CsNa2MnO4 (Pmna) by ML-r2SCAN+U (remark: without LO-TO splitting) -> highest zone-center phonon frequency 837 cm⁻¹
ordered Ca₀.₈Sr₀.₂SnO₃ (#123) by ML-DFT (r2SCAN) (remark: without LO-TO splitting) -> highest zone-center phonon frequency 787 cm⁻¹